Surrogate-model predictions

ML-estimated HSE06 predicts that the complex formed by I substituting for O and P substituting for Si (IO–PSi) in sinoite (Si2N2O) (remark: shallow levels aren't counted) has a (0/2-) CTL above the VBM of 5.14 eV.
ML-predicted HSE06 gives the complex formed by I substituting for N and O substituting for N (IN–ON) in beta-Si3N4 (space group P63/m) (remark: shallow levels aren't counted) a (-/3-) CTL above the VBM of 5.16 eV.
ML-predicted HSE06 predicts that the complex formed by substitutional Se and a vanadium interstitial in diamond cubic Si (remark: shallow levels aren't counted) has a (+/0) CTL above the VBM of 0.97 eV.
surrogate HSE06 gives the complex formed by P substituting for Hf and Sc substituting for Hf (PHf–ScHf) in o-HfO2 (space group Pca21) (remark: shallow levels aren't counted) a (0/2-) CTL above the VBM of 4.35 eV.
ML-estimated HSE06 predicts that the complex formed by Mo substituting for Ga and a vacant As site (MoGa–VAs) in zincblende GaAs (remark: shallow levels aren't counted) has a (2+/+) CTL above the VBM of 0.17 eV.
estimated HSE06 predicts that the complex formed by N substituting for O and N substituting for O (NO–NO) in cubic Y2O3 (space group Ia-3) (remark: shallow levels aren't counted) has a (3+/2+) CTL above the VBM of 2.13 eV.
estimated HSE06 gives Fe on Ga's site next to Mo on Ga's site in wurtzite GaN (space group P63mc) (remark: shallow levels aren't counted) a (+/0) CTL above the VBM of 2.21 eV.
ML-predicted HSE06 gives the complex formed by La substituting for Al and Sn substituting for Al (LaAl–SnAl) in α-Al2O3 (space group R-3c) (remark: shallow levels aren't counted) a (2+/+) CTL above the VBM of 0.47 eV.
ML-estimated HSE06 gives the complex formed by S substituting for O and a H interstitial (S_{O}–H_{i}) in bixbyite In2O3 (remark: shallow levels aren't counted) a (3+/+) CTL above the VBM of 1.24 eV.
ML-HSE06 gives the complex formed by Be substituting for Ge and Ni substituting for Ge (BeGe–NiGe) in alpha-quartz GeO2 (space group P3121) (remark: shallow levels aren't counted) a (+/0) CTL above the VBM of 0.66 eV.
ML-predicted HSE06 predicts that Ti on Al's site next to interstitial H in wurtzite AlN (space group P63mc) (remark: shallow levels aren't counted) has a (0/-) CTL above the VBM of 4.36 eV.
ML-predicted HSE06 gives the complex formed by substitutional B and substitutional Bi (BC–BiC) in C (space group Fd-3m) (remark: shallow levels aren't counted) a (0/-) CTL above the VBM of 4.75 eV.
ML-estimated HSE06 predicts that N on O's site next to S on O's site in HfZrO4 (space group Pc) (an ordered alloy) (remark: shallow levels aren't counted) has a (7+/5+) CTL above the VBM of 1.08 eV.
ML-HSE06 gives the complex formed by Cl substituting for P and Zr substituting for In (ClP–ZrIn) in cubic InP (space group F-43m) (remark: shallow levels aren't counted) a (+/0) CTL above the VBM of 1.35 eV.
ML-estimated HSE06 gives the complex formed by In substituting for Sc and N substituting for O (InSc–NO) in cubic Sc2O3 (space group Ia-3) (remark: shallow levels aren't counted) a (4+/2+) CTL above the VBM of 1.27 eV.
estimated HSE06 gives the complex formed by Li substituting for Be and Si substituting for O (LiBe–SiO) in wurtzite BeO (remark: shallow levels aren't counted) a (5+/3+) CTL above the VBM of 1.22 eV.
surrogate HSE06 gives the complex formed by substitutional Ca and substitutional In (CaGe–InGe) in α-Ge (remark: shallow levels aren't counted) a (0/-) CTL above the VBM of 0.2 eV.
ML-predicted HSE06 gives the complex formed by As substituting for O and Te substituting for O (AsO–TeO) in wurtzite ZnO (remark: shallow levels aren't counted) a (3+/2+) CTL above the VBM of 0.17 eV.
ML-HSE06 predicts that C on O's site next to Sn on La's site in hexagonal La2O3 (space group P-3m1) (remark: shallow levels aren't counted) has a (3+/+) CTL above the VBM of 3.06 eV.
ML-estimated HSE06 predicts that Ti on Sn's site next to interstitial Cl in rutile SnO2 (space group P42/mnm) (remark: shallow levels aren't counted) has a (2+/+) CTL above the VBM of 0.38 eV.
estimated HSE06 gives the complex formed by Ag substituting for La and Zn substituting for La (AgLa–ZnLa) in rhombohedral LaAlO3 (remark: shallow levels aren't counted) a (+/0) CTL above the VBM of 0.44 eV.
estimated HSE06 predicts that the complex formed by Sn substituting for C and vanadium substituting for Si in 4H-SiC (remark: shallow levels aren't counted) has a (2+/+) CTL above the VBM of 0.32 eV.
estimated HSE06 predicts that Ga on Si's site next to P on O's site in α-quartz SiO2 (space group P3221) (remark: shallow levels aren't counted) has a (+/0) CTL above the VBM of 2.69 eV.
ML-predicted HSE06 gives Ba on Zr's site next to La on Zr's site in monoclinic ZrO2 (space group P21/c) (remark: shallow levels aren't counted) a (+/0) CTL above the VBM of 0.5 eV.
surrogate HSE06 predicts that the complex formed by Bi substituting for Si and a Mn interstitial (Bi_{Si}–Mn_{i}) in zincblende Si0.5Ge0.5 (ordered alloy) (remark: shallow levels aren't counted) has a (+/0) CTL above the VBM of 0.78 eV.
ML-estimated HSE06 predicts that Hf on Mg's site next to Li on Mg's site in MgO (space group Fm-3m) (remark: shallow levels aren't counted) has a (0/-) CTL above the VBM of 6.17 eV.
ML-predicted HSE06 gives the complex formed by B substituting for W and Ta substituting for W (BW–TaW) in 2H-WS2 (space group P63/mmc) (remark: shallow levels aren't counted) a (2-/3-) CTL above the VBM of 1.16 eV.
ML-estimated HSE06 predicts that the complex formed by N substituting for F and Y substituting for Ca (NF–YCa) in cubic CaF2 (remark: shallow levels aren't counted) has a (3+/2+) CTL above the VBM of 1.63 eV.
ML-estimated HSE06 predicts that O on N's site next to Ti on B's site in h-BN (space group P63/mmc) (remark: shallow levels aren't counted) has a (+/0) CTL above the VBM of 3.07 eV.
estimated HSE06 predicts that the complex formed by Li substituting for Ti and Mg substituting for Ti (LiTi–MgTi) in anatase TiO2 (space group I41/amd) (remark: shallow levels aren't counted) has a (+/0) CTL above the VBM of 1.01 eV.
surrogate HSE06 gives K on the Zn site paired with Lu on the Zn site in IGZO (space group P2/m) (long-range-ordered alloy) (remark: shallow levels aren't counted) a (2+/+) CTL above the VBM of 0.31 eV.
ML-estimated HSE06 predicts that the complex formed by Be substituting for Si and Ge substituting for Hf (BeSi–GeHf) in HfSiO4 (space group I41/amd) (remark: shallow levels aren't counted) has a (-/2-) CTL above the VBM of 1.77 eV.